film of ErPt3 on AlGaSb2(110) / ML-r2SCAN with HSE06 band edges (remark: this method failed a lab check; 4f levels left out) / Schottky barrier Φn 0.5 eV
film of TiH2 on GaSb(110) / ML-r2SCAN with HSE06 band edges (remark: this method failed a lab check) / Schottky barrier Φn 0.3 eV
film of PtSn on diamond(110) / ML-r2SCAN with HSE06 band edges (remark: this method failed a lab check) / Schottky barrier Φn 4.1 eV
ZrRu on AlGaN2(000-1) / ML-r2SCAN with HSE06 band edges (remark: this method failed a lab check) / Schottky barrier Φn 1.7 eV
film of V3Pd on ZnS(001) / ML-r2SCAN with HSE06 band edges (remark: this method failed a lab check) / Schottky barrier Φn 1.2 eV
film of Ta2Co on Si(110), with segregated Bi / ML-r2SCAN with HSE06 band edges (remark: this method failed a lab check) / Schottky barrier Φn 0.4 eV
film of YAg on AlAs(001) / ML-r2SCAN with HSE06 band edges (remark: this method failed a lab check) / Schottky barrier Φn 0.4 eV
film of WN on InGaP2(001) / ML-r2SCAN with HSE06 band edges (remark: this method failed a lab check) / Schottky barrier Φn 0.6 eV
film of ZrPt3 on ZnO(000-1) / ML-r2SCAN with HSE06 band edges (remark: this method failed a lab check) / Schottky barrier Φn 0.5 eV
film of VCoSi on Si(100) / ML-r2SCAN with HSE06 band edges (remark: this method failed a lab check) / Schottky barrier Φn 0.6 eV
film of Zr2Rh on BAs(001) / ML-r2SCAN with HSE06 band edges (remark: this method failed a lab check) / Schottky barrier Φn 1.1 eV
film of HfGe on AlGaN2(0001) / ML-r2SCAN with HSE06 band edges (remark: this method failed a lab check) / Schottky barrier Φn 1.6 eV
film of RhPb2 on Si(111) / ML-r2SCAN with HSE06 band edges (remark: this method failed a lab check) / Schottky barrier Φn 0.6 eV
film of Hf5Ga3 on c-BN(110) / ML-r2SCAN with HSE06 band edges (remark: this method failed a lab check) / Schottky barrier Φn 3.1 eV
film of NiSb2 on c-BN(001) / ML-r2SCAN with HSE06 band edges (remark: this method failed a lab check) / Schottky barrier Φn 3.1 eV
film of Pd2As on 3C-SiC(100) / ML-r2SCAN with HSE06 band edges (remark: this method failed a lab check) / Schottky barrier Φn 0.7 eV
film of RuB2 on CdTe(001) / ML-r2SCAN with HSE06 band edges (remark: this method failed a lab check) / Schottky barrier Φn 0.3 eV
film of IrSn2 on Si(100), with segregated As / ML-r2SCAN with HSE06 band edges (remark: this method failed a lab check) / Schottky barrier Φn 0.5 eV
film of ZrCu5 on GaN(10-10) / ML-r2SCAN with HSE06 band edges (remark: this method failed a lab check) / Schottky barrier Φn 0.7 eV
film of RhSn on SiGe(100) / ML-r2SCAN with HSE06 band edges (remark: this method failed a lab check) / Schottky barrier Φn 0.8 eV
CaAl2 on Ge(110) / ML-r2SCAN with HSE06 band edges (remark: this method failed a lab check) / Schottky barrier Φn 0.5 eV
film of HfAl3 on F-terminated diamond(100) / ML-r2SCAN with HSE06 band edges (remark: this method failed a lab check) / Schottky barrier Φn 0.9 eV
film of RhSi on c-BN(001) / ML-r2SCAN with HSE06 band edges (remark: this method failed a lab check) / Schottky barrier Φn 3.2 eV
film of RuO2 on Si(111) / ML-r2SCAN with HSE06 band edges (remark: this method failed a lab check) / Schottky barrier Φn 0.4 eV
film of Cu3Se2 on ZnO(0001) / ML-r2SCAN with HSE06 band edges (remark: this method failed a lab check) / Schottky barrier Φn -0.3 eV
film of ErGa3 on 4H-SiC(000-1) / ML-r2SCAN with HSE06 band edges (remark: this method failed a lab check; 4f levels left out) / Schottky barrier Φn 2.3 eV
film of Ti3Ir on SiGe(100) / ML-r2SCAN with HSE06 band edges (remark: this method failed a lab check) / Schottky barrier Φn 0.5 eV
Zr5Ge3 on β-Ga2O3(-201) / ML-r2SCAN with HSE06 band edges (remark: this method failed a lab check) / Schottky barrier Φn -0.2 eV
film of Yb3Ge5 on AlGaAs2(110) / ML-r2SCAN with HSE06 band edges (remark: this method failed a lab check) / Schottky barrier Φn 0.8 eV
film of Ta2B on AlGaN2(10-10) / ML-r2SCAN with HSE06 band edges (remark: this method failed a lab check) / Schottky barrier Φn 1.5 eV
film of ScGa2 on CdSe(000-1) / ML-r2SCAN with HSE06 band edges (remark: this method failed a lab check) / Schottky barrier Φn 0.0 eV
film of LaB6 on Si(111), with segregated H / ML-r2SCAN with HSE06 band edges (remark: this method failed a lab check) / Schottky barrier Φn 0.5 eV